## largely disordered AlHf on amorphous ZrO2
ML-r2SCAN results
remark: a learned potential made the glass; this method failed a lab check
gate electrode EWF: 3.66 eV

## crystalline Au3Co on amorphous HfO2 with 7 O/nm² between them
ML-r2SCAN results
remark: a learned potential made the glass; this method failed a lab check
gate electrode EWF: 6.16 eV

## CrHf deposited on a-ZrO2
ML-r2SCAN results
remark: a learned potential made the glass; this method failed a lab check
gate electrode EWF: 3.72 eV

## Rh3Ir on amorphous Al2O3
ML-r2SCAN results
remark: a learned potential made the glass; this method failed a lab check
gate electrode EWF: 4.85 eV

## Lu3Ga deposited on a-ZrO2
ML-r2SCAN results
remark: a learned potential made the glass; this method failed a lab check
gate electrode EWF: 3.58 eV

## Bi3Ru on amorphous SiO2
ML-r2SCAN results
remark: a learned potential made the glass; this method failed a lab check
gate electrode EWF: 3.96 eV

## crystalline W3Ir deposited on a-ZrO2, with 4.5 O/nm² at the interface
ML-r2SCAN results
remark: a learned potential made the glass; this method failed a lab check
gate electrode EWF: 4.46 eV

## crystalline NbCuN2 on amorphous HfO2 with 2 O/nm² between them
ML-r2SCAN results
remark: a learned potential made the glass; this method failed a lab check
gate electrode EWF: 4.59 eV

## Lu3Sc deposited on a-HfO2
ML-r2SCAN results
remark: a learned potential made the glass; this method failed a lab check
gate electrode EWF: 3.34 eV

## CdCo on amorphous Al2O3
ML-r2SCAN results
remark: a learned potential made the glass; this method failed a lab check
gate electrode EWF: 3.86 eV

## MgMo on amorphous ZrO2 with 7 O/nm² between them
ML-r2SCAN results
remark: a learned potential made the glass; this method failed a lab check
gate electrode EWF: 3.57 eV

## crystalline PtW on amorphous ZrO2 with 2 O/nm² between them
ML-r2SCAN results
remark: a learned potential made the glass; this method failed a lab check
gate electrode EWF: 4.49 eV

## TaSb deposited on a-HfO2
ML-r2SCAN results
remark: a learned potential made the glass; this method failed a lab check
gate electrode EWF: 4.50 eV

## GaSi deposited on a-ZrO2, with 7 O/nm² at the interface
ML-r2SCAN results
remark: a learned potential made the glass; this method failed a lab check
gate electrode EWF: 4.03 eV

## crystalline Mo3ZrC4 deposited on a-Al2O3
ML-r2SCAN results
remark: a learned potential made the glass; this method failed a lab check
gate electrode EWF: 4.04 eV

## CdTi deposited on a-SiO2
ML-r2SCAN results
remark: a learned potential made the glass; this method failed a lab check
gate electrode EWF: 3.74 eV

## Cd3Rh deposited on a-ZrO2
ML-r2SCAN results
remark: a learned potential made the glass; this method failed a lab check
gate electrode EWF: 3.88 eV

## crystalline Ni3Al deposited on a-Al2O3
ML-r2SCAN results
remark: a learned potential made the glass; this method failed a lab check
gate electrode EWF: 4.62 eV

## crystalline Hf3WN4 deposited on a-SiO2
ML-r2SCAN results
remark: a learned potential made the glass; this method failed a lab check
gate electrode EWF: 4.73 eV

## BaTi deposited on a-ZrO2, with 2 O/nm² at the interface
ML-r2SCAN results
remark: a learned potential made the glass; this method failed a lab check
gate electrode EWF: 3.47 eV

## Ru3Cr deposited on a-HfSiO4
ML-r2SCAN results
remark: a learned potential made the glass; this method failed a lab check
gate electrode EWF: 4.50 eV

## Sb3Ag deposited on a-ZrO2
ML-r2SCAN results
remark: a learned potential made the glass; this method failed a lab check
gate electrode EWF: 4.57 eV

## crystalline Ti3ScN4 deposited on a-HfSiO4, with 7 O/nm² at the interface
ML-r2SCAN results
remark: a learned potential made the glass; this method failed a lab check
gate electrode EWF: 5.18 eV

## IrPt on amorphous Al2O3
ML-r2SCAN results
remark: a learned potential made the glass; this method failed a lab check
gate electrode EWF: 5.26 eV